Surrogate-model predictions

| Formula | Theory | Remark | Work of separation [J/m²] |
|---|---|---|---|
| Pt<sub>3</sub>Sn(111) bonded to Ti-ended 312 MAX-structured Ti<sub>3</sub>SiC<sub>2</sub>(0001) | ML-estimated r2SCAN+rVV10 | this method has passed no lab check, and failed one on pairs that react | 5.01 |
| cubic MgPd(100) grown on cubic NbN(100) | ML-estimated r2SCAN+rVV10 | - | 2.45 |
| rhombohedral MoB<sub>2</sub>(10-14) grown on cubic MgPd(111) | ML-estimated r2SCAN+rVV10 | - | 2.81 |
| Pm-3m PdCu3(110) on Imma BaAg2(121) | ML-estimated r2SCAN+rVV10 | - | 2.29 |
| cubic AlP(111)A grown on monoclinic PrNbO<sub>4</sub>(22-1) | ML-estimated r2SCAN+rVV10 | - | 1.47 |
| Ga(010) bonded to rhombohedral MoB2-structured MoB<sub>2</sub>(10−14) | ML-estimated r2SCAN+rVV10 | this method has passed no lab check, and failed one on pairs that react | 2.64 |
| tetragonal HfH<sub>2</sub>(112) grown on cubic NaI(100) | ML-estimated r2SCAN+rVV10 | this method failed a lab check: work of separation | 0.53 |
| W(100) [Im-3m] grown on tetragonal PtS(101) | ML-estimated r2SCAN+rVV10 | this method failed a lab check: work of separation | 3.9 |
| rhombohedral CdCN<sub>2</sub>(11-20) grown on orthorhombic CaSnO<sub>3</sub>(001) | ML-estimated r2SCAN+rVV10 | - | 1.3 |
| Ce(111) bonded to orthorhombic perovskite-structured CaZrO<sub>3</sub>(001) | ML-estimated r2SCAN+rVV10 | this method failed a lab check: a work of adhesion's change between two substrates | 1.64 |
| cubic BaS(100) grown on tetragonal SrO<sub>2</sub>(001) | ML-estimated r2SCAN+rVV10 | - | 0.52 |
| hexagonal Tl(0001) grown on trigonal TiSe<sub>2</sub>(0001) | ML-estimated r2SCAN+rVV10 | - | 0.68 |
| cubic Rh(111) grown on monoclinic AlNbO<sub>4</sub>(20-1) | ML-estimated r2SCAN+rVV10 | this method failed a lab check: work of separation | 0.84 |
| cubic SrPd<sub>2</sub>(100) grown on hexagonal Ti<sub>2</sub>AlC(0001) | ML-estimated r2SCAN+rVV10 | - | 3.25 |
| rhombohedral ScCl<sub>3</sub>(0001) grown on rhombohedral SnSb<sub>2</sub>Te<sub>4</sub>(0001) | ML-estimated r2SCAN+rVV10 | - | 0.15 |
| hexagonal PtSb(10-10) grown on cubic TiC(100) | ML-estimated r2SCAN+rVV10 | - | 0.9 |